According to ML-r²SCAN, the (210) surface of Cs2KP3Se9 in P213 has an ionization potential (IP) of 5.08 eV.

At the ML-r2SCAN+rVV10 level, a TmAu(111)/Sr(0001) stack (remark: this method failed a lab check) shows a work of separation of 1.67 J/m^2.

At the ML-HSE06 level, AcCoC2 in No. 76 shows a predicted band gap of 0.64 eV.

According to ML-r2SCAN+rVV10, amorphous In51Ga25W14As10 oxide (remark: a learned potential made the glass) has a formation energy E_f of -1.91 eV atom⁻¹.

At the ML-r²SCAN level, In2O(AsO4) in No. 2 shows an average electron effective mass of 0.46 m0.

According to ML-r²SCAN, CuCoHfS4 in No. 74 has a static k value of 23.3.

At the ML-r2SCAN+rVV10 level, a rhombohedral BaTiO3(11-20)/Cu2GeSe3(010) stack (remark: this method failed a lab check) shows a work of separation of 1.12 J/m^2.

According to ML-RPBE, the (100) surface of Mo3TiAs8 in P4/mmm has a DFT (RPBE) adsorption energy for S* of -1.01 eV.

According to ML-r²SCAN, K3La3Pu4Se3O22 in No. 82 has an average electron effective mass of 16.3 m0.

At the ML-r²SCAN level, PbHBrF2 in P21/m (at 300 K) shows a lattice thermal conductivity κ_pure of isotopically pure material of 0.82 W m-1 K-1.

At the ML-r²SCAN level, the (101) facet of Zn2Hf3Ta2O13 in No. 2 shows an ionization potential (IP) of 7.12 eV.

According to ML-r²SCAN, C6H4B2As2SeCl6 in C2/c has a r2SCAN electronic dielectric constant of 3.49.